## zinc blende SnSi, single Si ↔ Sn site swap, charge: 0
ML-r²SCAN results
E_f (close antisite pair): 0.0 eV

## MgHf2F10 in C2/c, Mg and Hf on each other's sites, charge: 0
ML-r²SCAN results
E_f (close antisite pair): 1.4 eV

## Mn2CoGa in Imm2, No. 44, single Co ↔ Ga site swap, charge: 0
ML-r²SCAN results
E_f (close antisite pair): 0.5 eV

## Ba5V5O14 in P4/mmm, Ba and V on each other's sites, charge: 0
ML-r2SCAN+U results
E_f (close antisite pair): 5.3 eV

## Y2Pt4GaIn3 in P-4m2, No. 115, single Ga ↔ In site swap, charge: 0
ML-r²SCAN results
E_f (close antisite pair): -0.2 eV

## strontium magnesium disilicate (Sr2MgSi2O7) in P-42_1m, No. 113, single Mg ↔ Si site swap, charge: 0
ML-r²SCAN results
E_f (close antisite pair): 2.8 eV

## Ca4BiSbS in Cmcm, No. 63, single S ↔ Sb site swap, charge: 0
ML-r2SCAN+rVV10 results
E_f (close antisite pair): 2.4 eV

## BiAsCSe4 in P-1, No. 2, single As ↔ C site swap, charge: 0
ML-r2SCAN+rVV10 results
E_f (close antisite pair): 2.0 eV

## W3Sn in Pm-3n, No. 223, single Sn ↔ W site swap, charge: 0
ML-r²SCAN results
E_f (close antisite pair): 2.4 eV

## SrCu2O3 in Pmmn, No. 59, single Sr ↔ Cu site swap, charge: 0
ML-r²SCAN results
E_f (close antisite pair): 2.3 eV

## Pd2Ge in Pnma, No. 62, single Pd ↔ Ge site swap, charge: 0
ML-r²SCAN results
E_f (close antisite pair): 2.3 eV

## Fr4In21Ga3P30 in P-6c2, No. 188, single Ga ↔ In site swap, charge: 0
ML-r2SCAN+rVV10 results
E_f (close antisite pair): -0.1 eV